Rough figures, taken from calculations and perturbed at random

zinc-blende InP (F-43m), cadmium on the indium site next to zinc in place of one indium atom | approximate HSE06 (remark: the host may rearrange around Cd_In–Zn_In(0)) | binding energy (attraction positive) for Cd_In(-1) + Zn_In(-1) + 2 h⁺ → Cd_In–Zn_In(0) 0.3 eV
rutile GeO2 (P42/mnm), Si substituting for Ge directly beside the N_O substitutional defect | approximate HSE06 | (0/-1) level measured from the valence band maximum 2.56 eV
WS2 (P63/mmc), +1 state of interstitially diffusing Cu, bulk 2H | approximate HSE06 | migration energy (within the (0 0 1) plane) 0.51 eV
alpha-Al2O3 (R-3c), first-neighbour pair formed by Y on the Al sublattice and a single N atom replacing O | approximate HSE06 (remark: the host may rearrange around N_O–Y_Al(+3)) | +3/+1 thermodynamic level (from VBM) 1.1 eV
wurtzite BeO, vacancy-assisted Cl on O sites (with V_O) with charge +3 | approximate r2SCAN (remark: The guest and the vacancy have formal charges of one sign, so they may repel, and be kept together only by the definition) | migration barrier (within the (0 0 1) plane) 2.11 eV
zinc-blende CdTe, substitutional I on the Te site and the Cd monovacancy side by side | approximate HSE06 | thermodynamic +1/-1 level above the valence band 0.46 eV
rhombohedral LaAlO3 (R-3c), O vacancy as a nearest neighbour of an empty Al lattice site | approximate HSE06 | binding energy (positive if they attract) (v_Al(-3) + v_O(+2) → v_Al–v_O(-1)) 1.83 eV
4H-SiC, first-neighbour pair formed by H at an interstitial site and the As_Si substitutional defect | approximate HSE06 | complex binding energy with E_F at the conduction band's bottom 0.61 eV